# Machine-learning estimates (not simulated directly)

At the ML-hybrid DFT (HSE06) level, Fr2SrCdI6 [No. 87] shows a predicted bandgap energy of 3.33 eV.

At the ML-hybrid DFT (HSE06) level, Ba4Zr2In2Se2O15 [No. 5] shows a predicted bandgap energy of 3.92 eV.

At the ML-hybrid DFT (HSE06) level, RbBaSrVFeS6 [No. 2] shows a predicted bandgap energy of 1.91 eV.

According to ML-hybrid DFT (HSE06), Mn2IF3 [Pc] has a predicted bandgap energy of 3.82 eV.

According to ML-hybrid DFT (HSE06), Li4CaW3O12 [No. 81] has a predicted bandgap energy of 5.76 eV.

At the ML-hybrid DFT (HSE06) level, BaLa7Mg4Co4Bi4 [No. 215] shows a predicted bandgap energy of 0.00 eV.

According to ML-hybrid DFT (HSE06), Au2InAs [No. 122] has a predicted bandgap energy of 0.00 eV.

According to ML-hybrid DFT (HSE06), Ca2LaUO6 [No. 45] has a predicted bandgap energy of 3.79 eV.

At the ML-hybrid DFT (HSE06) level, Rb3La3PuO8 [No. 166] shows a predicted bandgap energy of 3.23 eV.

According to ML-HSE06+D3, Sb4As2Se3 [No. 164] has a predicted bandgap energy of 0.03 eV.

At the ML-hybrid DFT (HSE06) level, CaMn2As4 [P-6m2] shows a predicted bandgap energy of 0.00 eV.

According to ML-hybrid DFT (HSE06), NaLa4Zn3AuO11 [No. 65] has a predicted bandgap energy of 2.18 eV.

According to ML-hybrid DFT (HSE06), V3Ga3Ge2As [No. 5] has a predicted bandgap energy of 0.00 eV.

At the ML-hybrid DFT (HSE06) level, CsCuZn2As2S6 [No. 176] shows a predicted bandgap energy of 2.63 eV.

At the ML-evGW0 level, NaBO2 [No. 167] shows a predicted bandgap energy of 8.44 eV.

According to ML-hybrid DFT (HSE06), Ba3SrCa3Mg4HgAs8 [P-1] has a predicted bandgap energy of 1.48 eV.